Rough figures, taken from calculations and perturbed at random

Calculations on an Al-on-Hf substitution neighboring an In-on-Hf substitution (Al(Hf)–In(Hf)) in monoclinic HfO2 with approximate HSE06 hybrid DFT (remark: the host may rearrange around Al_Hf–In_Hf(+1); a lower state of Al_Hf–In_Hf(+1) may be missing; the host may rearrange around Al_Hf–In_Hf(0)) yield a (+/0) level relative to the valence band maximum of -0.34 eV.